Machine-learning estimates, not calculations

formula  method  remark  ideal work of separation [J m⁻²]
P6̄m2 ZrTe(101̄1) with a R3̄m PtCoO₂(0001) overlayer  estimated r2SCAN+rVV10  -  4.79
Fm3̄m SrF₂(110) with a P6₂22 TaGe₂(101̄0) overlayer  estimated r2SCAN+rVV10  this method failed a lab check: work of separation  0.95
P4̄2₁m BaS₃(100) with a Pnma SnSe(100) overlayer  estimated r2SCAN+rVV10  -  0.39
P63/mmc TaS2(0001) on Pna21 BiInO3(100)  estimated r2SCAN+rVV10  this method failed a lab check: work of separation  0.48